Task: estimate the ML-r2SCAN+rVV10 result for Fd-3m LiZn(110) on P63mc AlN(11-20).
Answer: interface dipole (ID) -0.01 eV

Q: What does ML-r2SCAN+rVV10 give for P63/mmc Tc(0001) on Pnma SrZrO3(010)?
A: The interface dipole (ID) is 1.64 eV.

Q: What does ML-r2SCAN+rVV10 give for Fm-3m Au(111) on Fm-3m ScN(100)?
A: The interface dipole (ID) is 1.74 eV.

Q: What does ML-r2SCAN+rVV10 give for I41/amd Mo2N(101) on R-3 CaSnO3(10-14)?
A: The interface dipole (ID) is -0.02 eV.

Task: estimate the ML-r2SCAN+rVV10 result for HoMg(100) on a La2SiO5(010) substrate.
Answer: interface dipole (ID) 1.13 eV

Task: estimate the ML-r2SCAN+rVV10 result for Sr4As2O(001) on a HfS2(0001) substrate.
Answer: interface dipole (ID) -1.74 eV

Task: estimate the ML-r2SCAN+rVV10 result for CoSi(110) on a Te2O5(001) substrate.
Answer: interface dipole (ID) -0.42 eV

Task: estimate the ML-r2SCAN+rVV10 result for ZrS3(001) on a Sr2Ta2O7(010) substrate.
Answer: interface dipole (ID) -0.31 eV